formula & symmetry & case & functional & remark & (0/-) charge transition level above the VBM [eV] \\
\hline
AsBaFZn & P4/nmm & substitutional O on the F site (OF) & ML-HSE06 & further charges may be stable & 0.02 \\
BeMgSb4Si2 & I-4 & Sb self-interstitial (Sb_i) & ML-r²SCAN with HSE06 band edges & further charges may be stable & 0.70 \\
Al2F2O4Ti & Cm & antisite Al on the Ti sublattice (AlTi) & ML-HSE06 & further charges may be stable & 1.15 \\
AgCd2GaSe4 & I-42m & Co on Ga's site & ML-r²SCAN+rVV10 with HSE06 band edges & further charges may be stable & 0.63 \\
GeS2 & I-42d & S vacancy (VS) & ML-r²SCAN+rVV10 with HSE06 band edges & further charges may be stable & 2.42 \\
Ba2N4NaRe & P21/m & N vacancy (VN) & ML-r²SCAN with HSE06 band edges & further charges may be stable & 3.01 \\
As2CaGa2 & R-3m & substitutional Sb on the As site (SbAs) & ML-r²SCAN with HSE06 band edges & further charges may be stable & 0.48 \\
CuGaMg2S4 & I-42m & substitutional Au on the Mg site (AuMg) & ML-r²SCAN with HSE06 band edges & further charges may be stable & 1.27 \\
Ge2S4Si & P21/c & substitutional Be on the S site (BeS) & ML-HSE06 & further charges may be stable & 1.87 \\
RbNaNiAs2 & Cmcm & As on Rb's site & ML-DD-RSH-CAM & further charges may be stable & 1.27 \\
Cu2MgSSiTe3 & Cm & substitutional P on the Si site (PSi) & ML-r²SCAN+rVV10 with HSE06 band edges & further charges may be stable & 1.07 \\
CdHgTe2 & P-4m2 & substitutional In on the Cd site (InCd) & ML-r²SCAN+rVV10 with HSE06 band edges & further charges may be stable & 1.00 \\
SeO2 & R3m & Ge on Se's site & ML-HSE06 & further charges may be stable & 2.66 \\
Cu3NbS4 & P-43m & Nb on Cu's site & ML-DD-RSH-CAM & further charges may be stable & 2.61 \\
In6Se7 & P21/m & Sb on Se's site & ML-r²SCAN+rVV10 with HSE06 band edges & further charges may be stable & 0.00 \\
La3SbS6 & Cmc21 & Mg on La's site & ML-r²SCAN+rVV10 with HSE06 band edges & further charges may be stable & 0.54 \\